Estimates, from a fitted model

Update: GaSb₀.₃P₀.₇ [P6₃mc] ML-estimated fundamental gap is 1.51 electronvolts. Update: CsMnBi₀.₇₅Sn₀.₂₅ ML-estimated fundamental gap is 0.24 electronvolts.